Machine-learning estimates, not calculations

Q: What does ML-predicted r2SCAN+rVV10 give for P4/mmm TiAl(110) on Pnnm In4Se3(100) (remark: this method failed a lab check: work of separation)?
A: The interface separation energy is 1.75 J m⁻².

Task: estimate the ML-predicted r2SCAN+rVV10 result for P-3m1 Ge2As2Te5(0001) on R-3m RbSmS2(0001).
Answer: interface separation energy 0.29 J m⁻²